Machine-learning estimates, not calculations

formula; symmetry; case; theory; remark; result
orthorhombic HfO2; Pca2_1; copper–sodium defect pair (Cu_{i}–Na_{Hf}); ML-predicted hybrid DFT (HSE06); shallow levels aren't counted; trap depth Ec − Et (-4/-2) 0.6 eV
3C-SiC; F-43m; vacancy–fluorine defect pair (V_{Si}–F_{C}); estimated hybrid DFT (HSE06); shallow levels aren't counted; trap level Et − Ev (+1/+2) 1.12 eV